Estimates, from a fitted model

# ML-estimated band gap [eV]; ML-estimated α_L [ppm/K]; ML-estimated total thermal conductivity [W/(m K)]; ML-estimated Debye characteristic temperature [K]; ML-estimated highest zone-centre phonon frequency [meV]
AgNd(PS3)2 | 2.5 13.8 1.04 238 72.1
MgPd2TeO6 | 1.8 8.0 6.5 448 90.2
NaAlS2 | 4.3 18.1 3.18 315 59.3
chromium(III) hydride (CrH3) | 2.5 18.4 16.6 653 221
Na0.04Ag0.96BiSeO | 1.0 18.9 0.57 208 48.9
Cs3FeAs2C2Br7 | 2.1 28.8 0.56 119 90.8
K0.05Cs0.95MnP3O9 | 5.2 14.8 1.83 360 157
ClO2V | 1.8 22.5 3.19 298 119
Ca0.99Sr0.01O | 6.9 13.0 19.2 639 41.9
Mg0.6Cd0.4Cr2S4 | 1.6 7.5 3.59 343 50.3
SrNb2F12 (C2, No. 5) | 6.5 19.9 1.22 266 91.0
LiPSe2 (C2/c) | 1.5 24.0 2.07 228 54.6
Gd4OF10 | 7.9 14.1 2.60 350 63.4
SnHgMnS4 | 1.6 10.1 1.07 220 42.9
SrLi2P2O7 | 7.6 16.5 1.66 474 144
Li1.64Na0.36RuO3 | 0.18 17.0 3.56 490 85.3
SmGdSe3 | 1.4 12.6 1.06 227 26.5
Tl2Fe3Sb6S5 | 0.57 15.6 1.08 224 41.9
AgCrS3Sr | 1.3 12.8 0.82 260 43.0
Al0.1Ga0.9P | 2.3 5.1 28.2 443 52.2
Rb2Zr3OCl12 | 4.4 26.8 0.75 169 64.3
NbCu3Se3.6O0.4 | 2.1 12.1 2.35 237 54.7
Mg2AlAgSe4 | 2.9 5.8 1.03 232 45.2
Rb2Sb2O6 | 4.1 17.0 3.89 340 88.6
AgHg2NdSe4 | 1.0 12.8 0.486 162 23.7
Ge0.96Sn0.04As | 0.8 14.1 7.2 255 34.1
CdGa4Mg3S8Se2 | 3.2 7.9 1.98 276 52.7
KAg2SbTe0.03S2.97 | 2.1 21.6 0.329 161 42.8
Sr4.8Ba1.2Ru2ON6 | 0.77 13.5 1.76 298 103
Co0.9AgMn0.1O2.058 | 1.4 7.6 6.6 348 80.2
Yb4Gd12Ti3Se14O16 | 0.71 12.0 1.48 266 71.2
Rb2SnBr5.03Cl0.97 | 3.0 38.9 0.57 129 31.3